At the ML-r²SCAN level, 82.3SnO2·4.2In2O3·8.3ZrO2·5.2ZnO glass (remark: a learned potential made the glass) shows a static dielectric constant of 15.3.
According to ML-r²SCAN, the (001) orthorhombic Y3CN surface (Fddd) has a work function of 2.89 eV.
At the ML-HSE06 level, Si0.69Sc0.16La0.15O1.187N0.439 glass (remark: a learned potential made the glass) shows a predicted gap with tail states of 4.48 eV.
According to ML-r²SCAN, the Co3Sc–HfO2 interface, with 7 O/nm² at the interface (remark: a learned potential made the glass; this method failed a lab check) has an effective work function of 4.06 eV.
At the ML-r2SCAN+rVV10 level, 42Nb2O5·33.6MgO·10.7Ga2O3·13.7TeO2 glass (remark: a learned potential made the glass) shows a density of 4.56 g/cm³.
According to ML-r²SCAN, tetragonal La5Nb2Au (I4/mcm) has a predicted band gap of 0.00 eV.
According to ML-r2SCAN+rVV10, Hf0.69Al0.26Si0.05O0.748N0.748 glass (remark: a learned potential made the glass) has a Young's modulus of 168 GPa.
According to ML-r²SCAN, a-SiO2/(Ca,Sn)O_x/a-HfO2 (Ca:Sn = 75:25 in the interlayer) (remark: a learned potential made the glass; this method failed a lab check; the HfO2 is largely crystalline) has a threshold shift of -0.691 V.
At the ML-HSE06 level, O_{i} in hexagonal K3GdSi2O7 (P6_3/mcm) (remark: further charges may be stable) shows a transition level above valence band (0/-1) of 2.59 eV.
According to ML-r²SCAN, tetragonal SrPd4BiAs2 (P4/mmm) has a plasma frequency of 4.53 eV.
At the ML-r2SCAN+rVV10 level, Zn(0001) bonded to TiAl-terminated Ti3AlN(001) (remark: this method failed a lab check) shows a work of separation of 2.27 J/m².
According to ML-HSE06+D3, rhombohedral AgSiP (R3m) has a formation energy of -0.08 eV/atom.
According to ML-r²SCAN, the (411) surface of Y3Pt4Si4 (Immm) has a surface energy of 1.43 J/m2.
At the ML-r2SCAN+U on a learned potential's paths level, V_{Ni} migration in trigonal nickel tungstate (P312) (ion charge: 2, path: the easiest) shows a migration barrier of 1.90 eV.
At the ML-r²SCAN level, the InNi–HfO2 interface (remark: a learned potential made the glass; this method failed a lab check) shows an effective work function of 4.01 eV.
At the ML-HSE06 level, orthorhombic Sr2Y3MgMo2N9 (Pmmn) shows a predicted band gap of 2.47 eV.
According to ML-r²SCAN, a neutral Sb vacancy in In10Cu5Ni18Sb3 (P-1) (Sb-rich) has a formation energy of 1.71 eV.
At the ML-r2SCAN+rVV10 with HSE06 band edges level, Au(001) on AlF3(01−12) (rhombohedral trifluoride structure) shows an electron barrier of 2.23 eV.
At the ML-r2SCAN+rVV10 level, trigonal LiCe2Tl6RuCl18 (P-3m1) shows a mean electron effective mass of 26.3 m_e.
According to ML-HSE06 with spin–orbit coupling, the Si0.75Ge0.125Sn0.125/Si heterojunction on a (001) Si0.5Ge0.5 substrate (remark: this method failed a lab check) has a hole barrier from the first layer into the second of 0.35 eV.
At the ML-r²SCAN level, the (110) tetragonal BaScAl2N2 surface (P4mm) shows a work function of 2.49 eV.
According to ML-HSE06, V_{Mg} in rhombohedral MgScZnAsF4 (R-3m) (remark: further charges may be stable) has a transition level above valence band (0/-1) of 0.21 eV.
At the ML-r2SCAN with hybrid band edges level, a film of Be2Y2O5 on Si (remark: a learned potential made the glass; this method failed a lab check) shows an electron barrier of 2.15 eV.
At the ML-HSE06 level, the (10-11) trigonal Y2InN3 surface (P-3m1) (from the bulk band edges) shows an ionization energy of 4.00 eV.
At the ML-r²SCAN level, the CaFe–HfO2 interface (remark: a learned potential made the glass) shows a unrelaxed work of separation of 2.63 J/m².
According to ML-HSE06 on a learned potential's paths, O migration by the vacancy mechanism in HfGe2O6 (Pbcn) (charge: -2, path: the easiest) has a migration barrier of 1.10 eV.
At the ML-r²SCAN level, the (101) orthorhombic SrCoSn surface (Pnma) shows an adsorption energy of S by r2SCAN of -2.57 eV.
According to ML-r2SCAN+rVV10 with HSE06 band edges, the Ir(111)–ML phosphorene interface (remark: this method failed a lab check) has an electron barrier of 0.39 eV.
According to an ML model of a dielectric-dependent hybrid with spin–orbit coupling, the β-Al1.5In0.5O3/β-Al0.5In0.25Ga1.25O3 heterojunction on a (−201) β-Al0.25Ga1.75O3 substrate (remark: this method failed a lab check) has an electron barrier from the first layer into the second of -0.71 eV.
According to ML-r²SCAN, MnNi2Rh3 (Cmmm) has a plasma frequency of 4.56 eV.
According to an ML model of a learned potential, amorphous Si60Al20Y20 oxide has a density of 2.91 g/cm³.
At the ML-r2SCAN on a learned potential's paths level, V_{Ba} migration in orthorhombic Ba(AsF6)F (Imma) (ion charge: 2, path: the easiest) shows a migration barrier of 1.68 eV.